Estimates for ideal, clean interfaces

- film of Te(10-10) on CuBSe2(110): estimated r2SCAN+rVV10 ideal work of separation 0.32 J/m^2
- film of PtSi(101) on UO2F2(0001): estimated r2SCAN+rVV10 (remark: this method failed a lab check: work of separation) ideal work of separation 0.55 J/m^2